# Learned estimates of DFT results for materials that may not exist (not simulated directly)

Within ML-r2SCAN with HSE06 band edges, N substituting for O (N$_{\mathrm{O}}$) in Sr$_3$W$_2$O$_9$ in C2/c (in the growth that favours it most) (remark: further charges may be stable) is found to have a formation energy (charge +2, Fermi level at VBM) of -1.45 eV.